{"compound": "triclinic KNa2Ga3Si2S10", "space_group": "P-1", "system": "vacant sodium site (Va_Na)", "method": "ML-DD-RSH-CAM", "remark": "further charges may be stable", "transition level ε(0/-1) measured from the VBM [eV]": 1.09}